{"compound": "K6Sr2Si9Ag16Sb3Os4", "space_group": "P-4m2", "method": "ML-DFT (r2SCAN)", "states at the Fermi level [per eV per atom]": 0.34}
{"compound": "Sr3Al2Ga3", "space_group": "Cmcm, #63", "method": "ML-DFT (r2SCAN)", "states at the Fermi level [per eV per atom]": 0.33}